ZnAuSe4 (P2/c) was studied in ML-hybrid DFT (HSE06), where its predicted VBM–CBM gap equals 0.31 eV. Within ML-DD-r2SCANH with spin-orbit coupling, MgInScS4 (I-4) is found to have a predicted VBM–CBM gap of 4.25 eV. Within ML-hybrid DFT (HSE06), Ba2In11B15Ir18 (Immm) is found to have a predicted VBM–CBM gap of 0.00 eV. Within ML-DD-RSH-CAM with spin-orbit coupling, CaCuScTe3 (P2_1/m) is found to have a predicted VBM–CBM gap of 0.86 eV.